These calculated values have been blurred a little, so none is exact.

Note on the tantalum-nitrogen pair (Ta_W–N_S) in 2H-tungsten disulfide: lowest obtained energy ΔE_min at 5.06 Å defect spacing and charge -2, measured from the closest-pair configuration with approximate r2SCAN meta-GGA is -0.31 eV.
Going by approximate r2SCAN meta-GGA, the lowest obtained energy ΔE_min at 3.08 Å defect spacing and charge +2, measured from the closest-pair configuration for S on N's site next to Si on Al's site in wurtzite AlN (P63mc) should be -0.03 eV.
For the lithium-lithium pair (Li_Ga–Li_Ga) in gallium nitride (remark: Li_Ga–Li_Ga(-4) may not be converged), the approximate r2SCAN meta-GGA lowest obtained energy ΔE_min at 4.5 Å defect spacing and charge -4, measured from the closest-pair configuration is about -0.68 eV.
As for a zirconium–oxygen divacancy (Va_Zr–Va_O) in monoclinic zirconia, the lowest obtained energy ΔE_min at 3.61 Å defect spacing and charge -2, measured from the closest-pair configuration with approximate r2SCAN meta-GGA comes out at 1.6 eV.
When the zinc-cadmium pair (Zn_Ga–Cd_Ga) in gallium phosphide is treated with approximate r2SCAN meta-GGA, the lowest obtained energy ΔE_min at 5.45 Å defect spacing and charge -2, measured from the closest-pair configuration is about -0.09 eV.
We consider the gallium-chlorine pair (Ga_Al–Cl_O) in α-alumina, for which the approximate r2SCAN meta-GGA lowest obtained energy ΔE_min at 3.43 Å defect spacing and charge +1, measured from the closest-pair configuration is about 0.27 eV.
The table lists the approximate r2SCAN meta-GGA lowest obtained energy ΔE_min at 4.34 Å defect spacing and charge +1, measured from the closest-pair configuration for the vacancy-nitrogen pair (Va_O–N_O) in cubic scandium oxide as about 0.4 eV.
Note on C on O's site next to La on Hf's site in HfZrO4 (Pc, an ordered alloy): lowest obtained energy ΔE_min at 4.09 Å defect spacing and charge -3, measured from the closest-pair configuration with approximate r2SCAN meta-GGA is -0.90 eV.
Q: What is the approximate r2SCAN meta-GGA lowest obtained energy ΔE_min at 5.13 Å defect spacing and charge +1, measured from the closest-pair configuration for Ga on In's site next to Si on In's site in bixbyite In2O3 (Ia-3)? A: about 0.35 eV.
We consider the scandium-beryllium pair (Sc_Si–Be_Si) in 4H-silicon carbide (P63mc, No. 186) (remark: Be_Si–Sc_Si can rearrange into a lower defect), for which the approximate r2SCAN meta-GGA lowest obtained energy ΔE_min at 4.36 Å defect spacing and charge -3, measured from the closest-pair configuration is -0.2 eV.
